Estimates for ideal, clean interfaces

compound, functional, work of separation [J m-2]
Pm-3m TbZn(100) on Cmcm ScSi(111), ML-r²SCAN+rVV10, 2.42